The numbers that follow are not calculations or measurements: all are machine-learned estimates of what the specified method would give. Some random noise has been added.

The pairing energy (> 0 is attractive) for neutral defects for a defect pair of Pd at a substitutional site and In at a substitutional site in α-Ge, according to ML-HSE, is 0.96 eV.
For a system consisting of a vacancy of Si next to Br on O's site in α-quartz SiO2 (P3221), the ML-HSE binding energy of the complex (positive = bound) for neutral defects is about 6.4 eV.
Property: energy of segregation (dopant at the optimal interface site minus dopant in the semiconductor); system: the V3Pt/Si(111) interface with substitutional Ga (remark: an idealized interface); ML-r²SCAN value: about -0.8 eV.
For the bulk-to-interface segregation energy of Sb substituting for Si at the boundary between Si(111) and a film of CaGe2 (remark: an idealized interface), ML-r²SCAN yields -1.23 eV.
For the complex binding energy (neutral defects, positive means attraction) of interstitial Au next to interstitial Cl in 2H-WSe2 (P63/mmc), ML-HSE yields 0.81 eV.
For the segregation energy (negative when the best interface site is more stable than a site inside the semiconductor) of Be occupying one Ge site where VGe2 meets Ge(110) (remark: an idealized interface), ML-r²SCAN yields -0.58 eV.
The table lists the ML-HSE sequential binding energy (energy with which the preformed neutral cluster holds one further neutral interstitial) for interstitial Zn attached to a vacancy whose nearest neighbours include two Al in Si (elemental silicon) as 3.4 eV.
Our ML-r²SCAN estimate of the segregation energy (best interface site versus semiconductor bulk, negative values favour pile-up) for an interface between amorphous Y2Zr2O7 and Si3Ge(001) containing one Te atom in place of a host Si atom (remark: an idealized interface; a learned potential made the glass) is -1.33 eV.
Modelling the C interstitial added to a vacancy with one Te on neighbouring lattice sites in α-germanium (remark: all defects neutral) with ML-HSE, one finds that the incremental interstitial binding energy is about 3.3 eV.
[ML-r²SCAN] The work of separation (relaxed, with the impurity staying on whichever surface gives the lower energy) for rutile-type TiO2(101) coated with Rh(111), with 4.0 atoms/nm² of B at the boundary (remark: not checked against measurements) is about 1.5 J/m^2.
Modelling a phosphorus–silicon defect pair (P_O–Si_Cu) in cuprite (cuprous oxide) with ML-HSE, one finds that the binding energy (neutral defects, positive means attraction) is about 1.40 eV.
At the ML-r2SCAN+rVV10 level, the relaxed work of separation (cost per unit area of detaching the film, with the impurity on the more favourable face) for an interface holding 12.3 atoms of Cl per square nanometre between Ru(0001) and baddeleyite-type HfO2(111) (remark: this method failed a lab check: a work of adhesion's change between two substrates) is about 0.76 J/m^2.
The pair binding energy (positive means attraction) for neutral pair from neutral constituents that ML-HSE assigns to the S_Si–Ru_i complex in zinc-blende Si0.5Ge0.5 (alloy in an ordered configuration) is 1.4 eV.
The full dissociation energy (cost of separating the cluster into a vacancy and individual dopants, all neutral) that ML-HSE assigns to the vacancy-centred NSb3V cluster in diamond-cubic Ge (Fd-3m) is about 6.2 eV.
Note that the ML-HSE binding energy of the complex (isolated defects minus complex) for neutral pair from neutral constituents for the complex formed by vanadium on the Zr site and Sb on the Zr site in monoclinic ZrO2 (#14) is 0.9 eV.
